Approximate values: calculated results with some random noise added.

In approximate r2SCAN+rVV10 with HSE06 band edges, the valence offset (film less substrate) associated with a scheelite-type SrZnF4 (112)/SiO2 (110) (I-42d) junction is 0.3 eV.
With exchange and correlation described by approximate r2SCAN+rVV10 with HSE06 band edges, the hole barrier from the lower sheet into the upper for a PtTeSe/PtSeTe heterobilayer (remark: this method failed a lab check: barrier for holes) is 0.6 eV.
[approximate r2SCAN+rVV10] The work of separation for Fm-3m La(100) on P-6m2 TaN(10-10) is 2.4 J/m².
The approximate r2SCAN+rVV10 with HSE06 band edges data give the conduction offset (film less substrate) for C2/c Ta2O5(100) on Pnma GeS(100) as -0.2 eV.
If you need the transition level below conduction band (+1/0) for Zn on Y's site in cubic Y2O3 (Ia-3) (remark: the host may rearrange around Zn_Y(+1)), approximate HSE06 hybrid DFT gives about 4.46 eV.
Within approximate HSE06 hybrid DFT, the transition level below conduction band (0/-1) for Al on Si's site next to F on O's site in ZrSiO4 (I41/amd) comes to about 0.7 eV.
The approximate HSE06 hybrid DFT prediction for the migration barrier (in all three dimensions) of K_{i} migration in magnesium monoxide (singly positive) (remark: The lowest form's or the saddle's largest moves, in the smaller cell and then in HSE06, add up to over 0.8 Å, so HSE06's value is less sure) is 1.52 eV.
Q: What is the approximate HSE06 hybrid DFT energy relative to the main interface site (in place of Si, in the interior of Si) for indium substituted for germanium or silicon at the interface of Ge grown on Si(110) (areal density 1.59 × 10¹⁴ cm⁻²)? A: 0.45 eV.
In approximate HSE06 + SOC, the hole barrier from the first layer into the second associated with Hg0.25Mg0.75Te/Cd0.125Mg0.875Te on CdS0.0625Te0.9375(001) is about 0.3 eV.
For the hole barrier from the lower sheet into the upper of PbBi2Te4 on GaTe (remark: this method failed a lab check: barrier for holes), approximate r2SCAN+rVV10 with HSE06 band edges yields 0.2 eV.
Approximate HSE06 + SOC puts the segregation energy from the bulk for In for Si in plane 3 (site 1, with 2 Ge and 2 Si as neighbours) at a contact of amorphous Ti0.62(Si,Ge)0.38 on Si0.5Ge0.5, sample 1 at -0.5 eV.
Note that the approximate HSE06 hybrid DFT binding energy (positive if they attract) (Fermi level at mid-gap) for Mg on Cu's site next to N on O's site in Cu2O (Pn-3m) (remark: Mg_Cu–N_O(0) has rearranged away from the named sites) is 1.04 eV.
The electron barrier from the first layer into the second that approximate HSE06 + SOC assigns to Si0.625Ge0.375/Si0.75Ge0.25 on Si(001) is 0.03 eV.
